Within ML-r²SCAN, LaSb3O9 [No. 151] (at 300 K) is found to have a phonon thermal conductivity of the isotopically pure crystal of 6.1 W/m·K.

Within ML-r²SCAN+rVV10, amorphous HfTa (atomic ratio Hf:Ta = 53:47) (remark: a learned potential made the glass) is found to have a dens. of 14.42 g cm⁻³.

K2Ag4S3 [No. 12] was studied in ML-r²SCAN, where its predicted bandgap equals 0.32 eV.

Within ML-r²SCAN+rVV10, amorphous TiAgTeSe (atomic ratio Ti:Ag:Te:Se = 44:11:26:19) (remark: a learned potential made the glass) is found to have a formation energy E_f of -0.53 eV per atom.